Neural-network predictions for possibly hypothetical materials (not first-principles results).

## Mg1 Si1 Sr1 (Pnma, #62), Al atom occupying a Si lattice site (Al_Si), in the growth limit that most favours this defect
ML-r²SCAN with HSE06 band edges results
remark: further charges may be stable
defect formation energy at mid-gap: 0.6 eV

## MgBa4S5 (I-4), Cr on Mg's site, in the growth that favours it most
ML-r²SCAN+rVV10 with HSE06 band edges results
remark: further charges may be stable
defect formation energy at mid-gap: 0.4 eV

## As3 Ga1 In1 La1 (P1̄, #2), Si atom occupying an In lattice site (Si_In), in the growth limit that most favours this defect
ML-r²SCAN with HSE06 band edges results
remark: further charges may be stable
defect formation energy at mid-gap: 0.5 eV

## In4 O12 Sn3 (P1, #1), antisite In on the Sn sublattice (In_Sn), in the growth limit that most favours this defect
ML-r²SCAN with HSE06 band edges results
remark: further charges may be stable
defect formation energy at mid-gap: 1.3 eV

## O-form phosphoric anhydride, F at an interstitial site (Fᵢ), in the growth limit that most favours this defect
ML-r²SCAN with HSE06 band edges results
remark: further charges may be stable
defect formation energy at mid-gap: 0.9 eV

## S1 Se1 Sr2 (P4̄m2, #115), H at an interstitial site (Hᵢ), in the growth limit that most favours this defect
ML-r²SCAN+rVV10 with HSE06 band edges results
remark: further charges may be stable
defect formation energy at mid-gap: 1.7 eV

## palladium diphosphide (PdP₂) (C2/c, #15), H at an interstitial site (Hᵢ), in the growth limit that most favours this defect
ML-r²SCAN with HSE06 band edges results
remark: further charges may be stable
defect formation energy at mid-gap: 1.3 eV

## Sr2MgTeO6 (C2/m), Li on Mg's site, in the growth that favours it most
ML-r²SCAN with HSE06 band edges results
remark: further charges may be stable
defect formation energy at mid-gap: -0.3 eV